Estimated by a model fitted to DFT

We ran ML-r2SCAN+rVV10 on Fm-3m NaF(100) on Fm-3m PrN(100) and found that its work of separation is 0.39 J/m².
We ran ML-r2SCAN+rVV10 on VP(10-10) covered by AuSn4(001) and found that its work of separation is 1.25 J/m².
We ran ML-r2SCAN+rVV10 on Cr(110) in contact with V-terminated V2AlC(0001) (211 MAX structure) (remark: this method has passed no lab check, and failed one on pairs that react) and found that its work of separation is 5.16 J/m².
When Ge(100) covered by CuPN2(101) is calculated with ML-r2SCAN+rVV10, the work of separation is 2.12 J/m².
When Pa(101) covered by Pt2Si(101) is calculated with ML-r2SCAN+rVV10, the work of separation is 4.14 J/m².
When NiSi2(111) covered by CoGa(110) is calculated with ML-r2SCAN+rVV10, the work of separation is 2.57 J/m².
We ran ML-r2SCAN+rVV10 on Ga(010) in contact with PtCoO2(11−20) (delafossite structure) (remark: this method has passed no lab check, and failed one on pairs that react) and found that its work of separation is 2.54 J/m².
We ran ML-r2SCAN+rVV10 on BaAu2P4(001) covered by TbHg(111) (remark: this method failed a lab check: work of separation) and found that its work of separation is 2.39 J/m².
When I4/m Hf5Te4(110) on P42/mnm TaO2(101) is calculated with ML-r2SCAN+rVV10, the work of separation is 1.24 J/m².
We ran ML-r2SCAN+rVV10 on Cs2TeBr6(100) covered by LiCl(100) and found that its work of separation is 0.16 J/m².
When tetragonal HfO2(001) covered by NdSb(100) is calculated with ML-r2SCAN+rVV10 (remark: this method failed a lab check: work of separation), the work of separation is 0.87 J/m².
We ran ML-r2SCAN+rVV10 on CoGe(100) covered by Cu6Sn5(100) and found that its work of separation is 2.22 J/m².
When Fm-3m Pd(111) on F-43m ThNiSn(110) is calculated with ML-r2SCAN+rVV10 (remark: this method failed a lab check: work of separation), the work of separation is 3.78 J/m².
When Zr2Ni(110) covered by Ir(100) is calculated with ML-r2SCAN+rVV10, the work of separation is 6.03 J/m².
When Ba(110) in contact with MgGa2O4(001) (spinel structure) is calculated with ML-r2SCAN+rVV10 (remark: this method failed a lab check: a work of adhesion's change between two substrates), the work of separation is 1.17 J/m².
We ran ML-r2SCAN+rVV10 on Fd-3m ZrMo2(100) on Fm-3m ZrB12(110) and found that its work of separation is 4.98 J/m².